Q: What does ML-DFT-HSE06 give for Dy4Au6Se5 (space group P31m, trigonal) (remark: 4f levels left out)?
A: The predicted electronic band gap is 0.46 eV.

Task: estimate the ML-DD-r2SCANH with spin-orbit coupling result for Al2B7C8N3 (space group Amm2, orthorhombic).
Answer: predicted electronic band gap 1.60 eV

Task: estimate the ML-DFT-HSE06 result for RaSr3Cu3F14 (space group Immm, orthorhombic).
Answer: predicted electronic band gap 4.85 eV

Task: estimate the ML-DFT-HSE06 result for PbGe3O8 (space group Cmmm, orthorhombic).
Answer: predicted electronic band gap 2.05 eV